Neural-network predictions for real and hypothetical materials:

When amorphous Si45La31Al24 oxide is calculated with ML-DFT (r2SCAN) (remark: a learned potential made the glass), the predicted gap with tail states is 4.44 eV.

We ran ML-hybrid DFT (HSE06) on amorphous Si28Ge21Te43S8 (remark: a learned potential made the glass) and found that its predicted gap without tail states is 1.63 eV.

When amorphous As41S37Se22 is calculated with ML-r2SCAN+D3 (remark: a learned potential made the glass), the predicted gap without tail states is 1.90 eV.

When amorphous Si87La13 oxynitride with 22% N is calculated with ML-hybrid DFT (HSE06) (remark: a learned potential made the glass), the predicted gap with tail states is 4.65 eV.